CuGaGeTe4 (I-4); ML-r2SCAN; high-frequency dielectric constant ε∞ (r2SCAN) 12.9
Bi9O30Tl6Y5 (P42/mcm); ML-r2SCAN (remark: without LO-TO splitting); top zone-centre optical mode 651 cm-1
SSnSr3 (C2), at 300 K; ML-r²SCAN+rVV10; κL (isotopically pure) 0.93 W/m-K
RhVSe3 (Pnma); ML-PBEsol+U (remark: without LO-TO splitting); top zone-centre optical mode 296 cm-1
Al3Fe3GaLi2 (C222); ML-r2SCAN; E_form -0.11 eV/atom
melt-quenched amorphous Sr0.46Al0.34Ti0.2O1.37; ML-r²SCAN+rVV10 (remark: a learned potential made the glass); per-atom formation energy -3.28 eV/atom
Ba3Cu3HeP3Sr3 (C2); ML-r²SCAN and r²SCAN+rVV10; ion-clamped dielectric constant 10.6
C6Mn2NbPb3Zr6 (P3m1); ML-r2SCAN (remark: without LO-TO splitting); top zone-centre optical mode 668 cm-1
O8P2SnSr (C2/m), O self-interstitial; ML-HSE06 (remark: further charges may be stable); E(+/0) - E_VBM 1.78 eV
EuMgRb2Sb2 (I-43m), vacancy on the Sb sublattice, in the growth that favours it most; ML-r²SCAN+rVV10 with HSE06 band edges (remark: further charges may be stable); energy of defect formation with the Fermi level at the gap centre 1.38 eV
GeS5Sn7 (Cmcm); ML-r2SCAN; G 16.7 GPa
BiInTe (Pnma); ML-r²SCAN+rVV10; conduction-band effective mass 0.167 m_0
BaRaLa4O8 (P-3m1), Mg on La's site, in the growth that favours it most; ML-r²SCAN with HSE06 band edges (remark: further charges may be stable); energy of defect formation with the Fermi level at the gap centre 1.11 eV
CdGeLi2S4(102) surface (I-4); ML-r²SCAN+rVV10; surface energy σ 0.62 J/m²
Ag3Al2Cd (P-6m2), neutral vacancy on the Cd sublattice, Cd-rich; ML-r2SCAN; defect formation enthalpy ΔHf 0.49 eV
BiPdTe (P3m1); ML-HSE06; predicted band gap 0.00 eV